This document contains no calculations or measurements, only machine-learned estimates of what each named method would give. Some random noise has been added.

Going by ML-predicted HSE06, the neutral-pair binding energy for a pair of adjacent defects in zinc-blende ZnTe comprising Mg at a site normally held by Zn and the N_Te substitutional defect should be 0.9 eV.
Applied to S at a site normally held by O next to an extra O atom between lattice sites in In2O3 (remark: all defects neutral), ML-predicted HSE06 gives the binding energy as about 0.4 eV.
Note on the nearest-neighbour pair of the Sb_P substitutional defect and S substituting for P in zinc-blende InP: binding energy (energy released when two neutral defects form a neutral pair) with ML-predicted HSE06 is about 0.43 eV.
For a system consisting of substitutional Ti on the Ge site immediately neighbouring one H atom in place of a host O atom in rutile GeO2, the ML-predicted HSE06 defect binding energy (pair and separate parts all uncharged, positive means bound) is -0.2 eV.
The ML-predicted HSE06 pairing energy (isolated neutral defects minus neutral pair, positive if bound) for interstitial Fe and the Br_N substitutional defect side by side in bulk hexagonal BN is 2.56 eV.
The ML-predicted HSE06 number for the defect-pair binding energy (all species neutral, positive for attraction) of the nearest-neighbour configuration of Na occupying one Cu site and a vacant O site in cuprite Cu2O is about 0.41 eV.
According to ML-predicted HSE06, the defect binding energy (pair and separate parts all uncharged, positive means bound) for a defect pair in ZrO2 with one vanadium atom in place of a host Zr atom next to the Sc_i defect equals about 2.27 eV.
The value we adopt for the ML-predicted HSE06 complex binding energy (sum of the two neutral formation energies minus that of the neutral pair) of the Na adatom paired with O at a site normally held by Se at nearest-neighbour distance in monolayer MoSe2 is 0.8 eV.
If you need the pair binding energy (neutral charge states, negative if unbound) for Si at a site normally held by As with F on the As sublattice as its nearest neighbour in zinc-blende BAs, ML-predicted HSE06 gives 1.36 eV.
Turning to rutile TiO2 containing the O monovacancy and Te on the O sublattice as nearest neighbours, the ML-predicted HSE06 association energy (energy released on pairing, with all species neutral) amounts to 0.96 eV.
Turning to the O_P substitutional defect and the Sb-on-P substitution in adjacent positions in the zinc-blende GaP lattice, the ML-predicted HSE06 neutral complex binding energy amounts to about 0.51 eV.
This section concerns a pair of adjacent defects in Si2N2O (Cmc21) comprising a single Si vacancy and In at a site normally held by Si (remark: all defects neutral), whose defect-defect binding energy in ML-predicted HSE06 is 3.4 eV.
The entry for a defect pair in bixbyite In2O3 with substitutional B on the In site next to one Be atom in place of a host In atom records the ML-predicted HSE06 neutral-pair binding energy (positive when the pair is more stable than its separate neutral parts) as 0.8 eV.
